Machine-learning estimates, not calculations

At the estimated HSE06 level, Si on the N site paired with interstitial Li in wurtzite GaN (space group P63mc) shows a pair binding energy at total charge +1 of 0.33 eV.
According to surrogate HSE06, a nearest-neighbor pair of a Fe interstitial and a P atom occupying a Zr site in HfZrO4 (space group Pc) (an ordered alloy) has a binding energy (positive if they attract) (Fermi level at the host's own trapped hole's level) of 0.56 eV.
At the ML-predicted r2SCAN level, O on interstitial sites [0] in MoS2 (space group P63/mmc) (bulk 2H) shows a migration barrier of 1.42 eV.
According to ML-predicted HSE06, an extra Mn atom between lattice sites paired with a single C atom replacing Zn at nearest-neighbour distance in wurtzite ZnO has a stabilization energy of the pair in C_Zn(+2) + Mn_i(+1) → C_Zn–Mn_i(+3) of 0.69 eV.
According to ML-r2SCAN, La_Sc + V_Sc complex with charge -3 in Sc2O3 (bixbyite) has a migration enthalpy of 2.93 eV.
According to surrogate r2SCAN, mobile interstitial Ni carrying total charge +2 in GaP (zinc-blende) has a migration barrier of 0.84 eV.
According to ML-predicted HSE06, a nearest-neighbor pair of a Cl atom at an interstitial site and Mo replacing an Y atom in bixbyite Y2O3 has an energy lowering upon pairing, Mo_Y(+2) + Cl_i(+1) → Mo_Y–Cl_i(+3) of 0.13 eV.
According to ML-estimated r2SCAN, mobile interstitial I carrying total charge -1 in monoclinic ZrO2 has a migration barrier of 1.74 eV.
According to surrogate HSE06, a single Te atom replacing C directly beside the As_Si substitutional defect in 3C-SiC (space group F-43m) has a complex binding energy with E_F at the valence band's top of -1.34 eV.
According to estimated HSE06, Li substituting for B as a nearest neighbour of substitutional N on the B site in bulk hexagonal BN has a binding energy (positive if they attract) (Li_B(-1) + N_B(+1) → Li_B–N_B(0)) of 3.21 eV.
At the surrogate HSE06 level, the nearest-neighbour pair of F at a site normally held by Te and one Hf atom in place of a host Cd atom in sphalerite-type CdTe (remark: shallow levels aren't counted) shows a charge transition level (+3/+1) below the conduction band minimum of 0.76 eV.
According to ML-predicted HSE06, migration of interstitial Zn in SrTiO3 (space group I4/mcm) (tetragonal, charge 0) has a diffusion barrier of 1.18 eV.
At the ML-HSE06 level, Sc at a site normally held by Ga and substitutional Fe on the Ga site on neighbouring sites in zinc-blende GaAs (remark: shallow levels aren't counted) shows a (0/-1) level measured from the valence band maximum of 0.5 eV.
According to surrogate HSE06, a complex of substitutional antimony on the silicon sublattice and a Mn_i interstitial in diamond cubic Si (space group Fd-3m) (remark: shallow levels aren't counted) has a transition level above valence band (+1/0) of 1.01 eV.
According to ML-HSE06, Na on Ga's site next to Na on Ga's site in InGaZnO4 (space group P2/m) (an ordered alloy) has a binding energy when E_F lies at the valence band's top of 1.14 eV.
At the ML-HSE06 level, a chromium interstitial beside a sulfur vacancy in bulk 2H-WS2 shows a binding energy of the neutral pair of 2.21 eV.
At the ML-DFT-r2SCAN level, vanadium migration by the interstitial mechanism in CaF2 (space group Fm-3m) (fluorite-type, charge +3) shows a migration barrier of 2.18 eV.
At the estimated HSE06 level, Ba on La's site next to interstitial H in rhombohedral LaAlO3 (remark: shallow levels aren't counted) shows a (0/-2) level measured from the valence band maximum of 4.41 eV.
According to surrogate HSE06, the F_i-N_i pair in low quartz (SiO2) (remark: shallow levels aren't counted) has a position of the -1/-2 level above the VBM of 4.99 eV.
At the ML-predicted HSE06 level, a complex of an Al_C substitution and a Ni_i interstitial in cubic diamond (C) shows a binding energy at E_F = the valence band's top of 1.87 eV.
According to ML-estimated r2SCAN, the Cd_B–V_B complex, q = -4 in zinc-blende BAs has a migration energy of 3.89 eV.
According to surrogate HSE06, Sn on In's site next to interstitial Co in bixbyite In2O3 has a binding energy (positive if they attract) (Fermi level at the conduction band's bottom) of -0.43 eV.
At the ML-HSE06 level, a nearest-neighbor pair of a Ni interstitial and Sn on the Hf site in m-HfO2 (remark: shallow levels aren't counted) shows a +3/+2 level relative to the VBM of 1 eV.
According to ML-predicted HSE06, a Ga vacancy paired with a K atom at an interstitial site in β-Ga2O3 (remark: shallow levels aren't counted) has a transition level below conduction band (+1/0) of 2.98 eV.